Properties predicted by machine learning for materials that may not exist (not simulated directly).

We ran ML-DFT-r2SCAN on Pt3Sn deposited on AlGaN2(10-10) and found that its interface energy E_int is 1.51 J/m2.
When Pd3Pb deposited on InAlAs2(001) is calculated with ML-DFT-r2SCAN, the interface energy E_int is 0.32 J/m2.